Surrogate-model predictions

We ran ML-estimated r²SCAN on migration of the Ar interstitial in rutile germanium dioxide (q=+2) and found that its migration barrier is 0.77 eV.